According to ML-r2SCAN, KTlTa2O6 (Fm-3m) has an electronic permittivity of 5.95.

According to ML-r²SCAN+U and PBEsol+U, CoSeO3·H2O (P21/c) has an electronic permittivity of 3.51.

According to ML-r²SCAN and r²SCAN+rVV10, NaCl·2H2O (P21/c) has an electronic permittivity of 2.18.

According to ML-PBE0, Zr3SiO8 (I-42m) has an electronic permittivity of 4.29.

According to ML-HSE06, NiSr3O4 (Pmmm) has an electronic permittivity of 3.88.

According to ML-HSE06, Er2S3O (P-3m1) has an electronic permittivity of 5.84.

At the ML-r2SCAN level, Zn4SeS3 (I-42m) shows an electronic permittivity by r2SCAN of 5.66.

At the ML-r2SCAN level, Sr3SiMoW11O37 (P1) shows an electronic permittivity by r2SCAN of 5.77.